1L-WSSe (Se side down) contacted by HfTe2 by ML-r2SCAN+rVV10 with HSE06 band edges (remark: this method failed a lab check) => Schottky barrier height for electrons 1.53 eV
amorphous Ge52Se42S6 by ML-r2SCAN with HSE06's shift (remark: a learned potential made the glass; this method failed a lab check) => estimated Tauc band gap 0.77 eV